Formula & Method & Remark & Result \\
\hline
amorphous Ti0.73Ta0.27O2.13 & ML-r2SCAN with HSE06's shift & a learned potential made the glass; this method failed a lab check & estimated optical gap E_opt from Tauc extrapolation 4.11 eV \\
Mg3Al/amorphous ZrO2 & ML-r²SCAN & a learned potential made the glass & W_sep (unrelaxed) 2.02 J m-2 \\